Rb8Ga5H15 [Fd-3]
functional: ML-DFT-HSE06
predicted electronic band gap: 3.79 eV

Cs2MnS2 [P42/m]
functional: ML-DFT-HSE06
predicted electronic band gap: 3.32 eV

Ca₃Mg₂H₂O₆ [R3̄c]
functional: ML-DFT-HSE06
predicted electronic band gap: 5.92 eV

LiTlSnSe₂ [C2/m]
functional: ML-DFT-HSE06
predicted electronic band gap: 0.75 eV

AgIn₃P₂Te₂ [Pmc2₁]
functional: ML-DFT-HSE06
predicted electronic band gap: 0.70 eV

ScCr2ZrO6 [P21]
functional: ML-DFT-HSE06
predicted electronic band gap: 2.28 eV

CsAgMoS₄ [P4/n]
functional: ML-DFT-HSE06
predicted electronic band gap: 2.05 eV

BaHf(O₂)₂ [P1̄]
functional: ML-evGW0
predicted electronic band gap: 6.38 eV

KLi₂SbCl₆ [R3]
functional: ML-DFT-HSE06
predicted electronic band gap: 4.51 eV

Cu₈SiSn₃Pt₄ [P31m]
functional: ML-DFT-HSE06
predicted electronic band gap: 0.00 eV

RbGd2AgS4 [Cmcm]
functional: ML-DFT-HSE06
predicted electronic band gap: 2.33 eV

Sc₅Pd₂Se₃S₅ [P3m1]
functional: ML-DFT-HSE06
predicted electronic band gap: 0.00 eV